the CdTe0.625Se0.375/MgTe heterojunction on CdTe(001) was studied in ML-HSE06 + spin-orbit coupling (remark: this method failed a lab check), where its CBM of MgTe relative to CdSe0.375Te0.625 equals 1.36 eV. TiAl (001) on MnPS3 (001) was studied in ML-r2SCAN+rVV10 (remark: this method failed a lab check), where its work of separation W_sep equals 3.43 J m⁻². Within ML-r2SCAN, Sc in dilute solid solution in Pt is found to have an enthalpy of solution from the pure element of -4.37 eV. a-Sb0.59Ge0.41 was studied in ML-r2SCAN+rVV10 (remark: a learned potential made the glass), where its mass density equals 5.85 g/cm^3. a-Hf0.59Al0.31Zr0.1Ox was studied in ML-r2SCAN+rVV10 (remark: a learned potential made the glass), where its mass density equals 7.55 g/cm^3. A neutral vacancy on the O sublattice (V_O) in La6ScO12 (R-3) (O-rich) was studied in ML-r2SCAN, where its formation enthalpy equals -0.39 eV. Within ML-r2SCAN, the (110) face of Ir3Ga (Pm-3m) is found to have a WF of 4.88 eV. Within ML-r2SCAN, Ba8YZn12Si3 (C2/m) is found to have a shear modulus of 16.2 GPa. Cs2Ce2Tl2Te4Se (R-3m) was studied in ML-r2SCAN+rVV10, where its electron effective mass equals 13.7 m₀. Within ML-r2SCAN+U, paired Sb-on-Mn and Mn-on-Sb antisites in SbMnCoO5 (P-1) (charge: 0) is found to have a site-exchange energy for two neighboring atoms of 0.96 eV. Within ML-HSE06, the (011) surface of Ga2CrN4 (Pnma) (from the bulk band edges) is found to have an ionisation energy of 6.64 eV. HgZr(PO4)2 (C2/m) was studied in ML-r2SCAN, where its effective mass of holes equals 2.88 m₀. Within ML-r2SCAN+rVV10, amorphous Si82Na12W6 oxide (remark: a learned potential made the glass) is found to have a formation energy relative to the pure elements of -2.87 eV/atom. a stack with a mixed oxide of lutetium (75%) and tellurium (25%) between amorphous SiO2 and amorphous HfO2 was studied in ML-r2SCAN (remark: a learned potential made the glass; this method failed a lab check; the HfO2 is largely crystalline), where its threshold-voltage change (ΔVTH) equals -0.321 V. Within ML-r2SCAN+rVV10, the (131) face of Pd3Te2 (Cmcm) is found to have a surface energy per unit area of 0.76 J m⁻². Within ML-r2SCAN+rVV10, the (010) face of ordered W0.5Mo0.5SeS (Pmc21) is found to have a surface energy per unit area of 0.42 J m⁻².